Estimates for ideal, clean interfaces

We ran estimated r²SCAN+rVV10 on the P-42m AgIn5Se8(001)/P3_121 Te(10-10) interface and found that its separation work is 0.26 J/m2.

When P-6m2 GaSe(0001) on R-3m SmSI(0001) is calculated with estimated r²SCAN+rVV10, the separation work is 0.18 J/m2.

We ran estimated r²SCAN+rVV10 on the Fm-3m Cs2PtCl6(110)/P4/nmm LaOF(101) interface and found that its separation work is 0.29 J/m2.

We ran estimated r²SCAN+rVV10 on the Pm-3m ScPt(110)/C2/c Ta2O5(100) interface (remark: this method failed a lab check: work of separation) and found that its separation work is 1.96 J/m2.

When the Fm-3m LaBi(100)/P4_2/mnm ZnSb2O6(100) interface is calculated with estimated r²SCAN+rVV10 (remark: this method failed a lab check: work of separation), the separation work is 1.98 J/m2.

When P6/mmm TaB2(10-11) on Fm-3m LaMg3(110) is calculated with estimated r²SCAN+rVV10, the separation work is 2.57 J/m2.

When a Sr(111) coating on N-terminated tungsten carbide-structured TaN(10−12) is calculated with estimated r²SCAN+rVV10 (remark: this method has passed no lab check, and failed one on pairs that react), the ideal work of separation (W_sep) is 2.14 J/m2.

We ran estimated r²SCAN+rVV10 on the P4/mbm Mo3B2(201)/R3m CsGeI3(11-20) interface (remark: this method failed a lab check: work of separation) and found that its separation work is 1.51 J/m2.